Estimates, from a fitted model

# ML-estimated indentation hardness [GPa]; ML-estimated bulk modulus B [gigapascals]; ML-estimated Debye temperature [K]; ML-estimated melting point [K]; ML-estimated shear modulus [gigapascals]
SrDyKS$_3$ (strontium dysprosium potassium sulfide) (#62) is 1.98 46.9 280 1806 28.4
Lu$_2$CS$_2$I$_3$ is 1.98 27.1 150 1230 12.8
CsCd$_4$Sb$_3$ (cesium cadmium antimonide) is 1.07 23.0 130 839 8.7
Ti2Rh is 4.23 168 360 1756 47.6
intermetallic HfTiMn is 6.5 127 300 1635 52
intermetallic Ti$_2$Al$_4$Mo is 6.5 129 550 1775 86
TmCoOs2 is 8.1 222 260 2052 76
PrMoP3 is 6.3 123 400 1682 65
Hf$_{0.1}$Ta$_{0.9}$C$_{0.94}$ (hafnium tantalum carbide) is 21.2 338 590 3886 220
Ta$_{0.89}$W$_{0.11}$C (tantalum tungsten carbide) is 18.9 352 580 3714 219
Bi$_{1.22}$P$_{0.15}$Sb$_{0.55}$Pt is 5.2 128 210 1092 40.9
Mg$_3$S$_2$ (magnesium sulfide) is 2.28 60 450 1542 30.5
PtSTe is 1.84 58 220 1303 30.9
Ti$_2$CSe is 7.0 172 620 2540 108
LaLu$_2$TaO$_7$ (lanthanum lutetium tantalum oxide) is 9.1 147 410 2485 84
Fe$_{0.6}$Mn$_{2.4}$Si (iron manganese silicide) (#225) is 8.2 145 500 1530 81